Output of a DFT surrogate for materials that may not exist (not simulated directly).

MoP(10-11)/SiSe2(010) stack
functional: ML-r2SCAN+rVV10
remark: this method failed a lab check
work of separation: 1.02 J/m²

P42/mnm TiO2(110) on Pnma GeS(001)
functional: ML-r2SCAN+rVV10
remark: this method failed a lab check
work of separation: 0.35 J/m²

TaAs2(20-1)/PbI2(0001) [4H polytype] stack
functional: ML-r2SCAN+rVV10
remark: this method failed a lab check
work of separation: 0.27 J/m²

I4/mmm TiAl3(112) on Fm-3m NbC(100)
functional: ML-r2SCAN+rVV10
remark: this method failed a lab check
work of separation: 2.34 J/m²

R-3m KLaO2(0001) on R-3m RbHoSe2(0001)
functional: ML-r2SCAN+rVV10
remark: this method failed a lab check
work of separation: 1.05 J/m²

RuP2(010)/cubic ZnS(110) stack, lattice match 2
functional: ML-r2SCAN+rVV10
remark: this method failed a lab check
work of separation: 0.74 J/m²

La2Sn2O7(100)/MgB4(101) stack
functional: ML-r2SCAN+rVV10
remark: this method failed a lab check
work of separation: 2.99 J/m²

Pca21 HfO2(110) on Pnnm RuAs2(010)
functional: ML-r2SCAN+rVV10
remark: this method failed a lab check
work of separation: 0.94 J/m²